# Estimates from a network trained on simulations for materials that may not exist

Calculations on LaZn2In2 [I4/mmm] with ML-r2SCAN meta-GGA yield a predicted band gap of 0.0 eV.